The numbers that follow are not calculations or measurements: all are machine-learned estimates of what the specified method would give. Some random noise has been added.

In the ML-estimated HSE06 description of the Sc-on-Si substitution immediately neighbouring Ag at a site normally held by Si in SiGe, ordered as zinc blende (the real alloy is random), the defect binding energy (pair and separate parts all uncharged, positive means bound) is 0.8 eV.
Q: What is the ML-estimated r2SCAN best-site segregation energy for substitutional Sb on the Ge site sitting between the Zr film and the Ge(111) surface (remark: an idealized interface)? A: -1.2 eV.
Question: For a defect pair in cuprite Cu2O with the Ti interstitial next to an interstitial Al atom, what is the defect-pair binding energy (all species neutral, positive for attraction) in ML-estimated HSE06? Answer: 1.6 eV.
For interstitial Hf immediately neighbouring the Na-on-Ti substitution in tetragonal SrTiO3, ML-estimated HSE06 gives the binding energy (cost of moving the two defects far apart, all species neutral) as about 8.34 eV.
The ML-estimated HSE06 binding energy (separated minus paired, all defects neutral) for the nearest-neighbour configuration of Zr on the Si sublattice and Ni at a site normally held by Si in SiGe, ordered as zinc blende (the real alloy is random) is about 1.00 eV.
Our ML-estimated r2SCAN+rVV10 estimate of the relaxed interfacial work of separation for the Zn(0001)/ζ-Fe2N-type W2C(101) stack with 1/3 ML of Mg between the layers (remark: this method has passed no lab check, and failed one on pairs that react) is 2.0 J/m².
The ML-estimated r2SCAN number for the interfacial work of separation of the Co(0001)/SiO2(0001) (quartz structure) interface after the addition of a sheet density of 4.9e14 Cr atoms per cm² (remark: not checked against measurements) is 0.44 J/m2.
For the amorphous Al2Mg2O5/Si(001) heterointerface hosting a single Zn interstitial (remark: an idealized interface; a learned potential made the glass), the interfacial segregation energy (energy at the preferred interface site, taking the semiconductor interior as zero) at the ML-estimated r2SCAN level of theory is -0.5 eV.
For the Pd_Si substitutional defect as a nearest neighbour of interstitial Sc in SiGe (F-43m), the binding energy (cost of moving the two defects far apart, all species neutral) expected from ML-estimated HSE06 is 2.0 eV.
The ML-estimated HSE06 prediction for the neutral complex binding energy of the 1NN complex of the As-on-Ga substitution with a single N interstitial in β-Ga2O3 is 2.67 eV.
Result for interstitial Ta placed at the ScRh3-on-Si(110) interface (remark: an idealized interface), ML-estimated r2SCAN level, interfacial segregation energy: about -3.5 eV.
Note on an interstitial Pt atom at the interface of Ge(001) with an overlayer of Re (remark: an idealized interface): best-site segregation energy with ML-estimated r2SCAN is -2.6 eV.
Applied to Bi on the Si sublattice directly beside O occupying one Si site in SiGe, ordered as zinc blende (the real alloy is random), ML-estimated HSE06 gives the neutral-pair binding energy (positive when the pair is more stable than its separate neutral parts) as 0.5 eV.
Within ML-estimated r2SCAN, the segregation energy (minimum dopant energy over interface sites minus its energy within the semiconductor) for the Te-on-Ge substitution at the buried interface of amorphous La0.6Al0.4O1.5-covered Ge(001) (remark: an idealized interface; a learned potential made the glass) comes to -1.39 eV.
As for one S atom in place of a host Si atom in the interfacial region of NiGe (MnP type)/Si(110) (remark: an idealized interface), the interface segregation energy with ML-estimated r2SCAN comes out at -2.4 eV.
The table lists the ML-estimated HSE06 defect-pair binding energy for a pair of adjacent defects in SiGe (F-43m) comprising interstitial Nb and Fe at a site normally held by Ge (remark: all defects neutral) as 1.9 eV.
We report the ML-estimated HSE06 pair binding energy (energy of the isolated neutral defects minus that of the neutral pair) for a complex of Ni at a site normally held by Si and a single Ge vacancy at nearest-neighbour separation in SiGe as about 1.89 eV.
Our ML-estimated r2SCAN+rVV10 estimate of the relaxed separation energy per unit area for ZrO2(-111) (baddeleyite structure) covered first with 2.3 atoms of Si per square nanometre and then with Ag(001) (remark: this method failed a lab check: a work of adhesion's change between two substrates) is 0.95 J/m2.
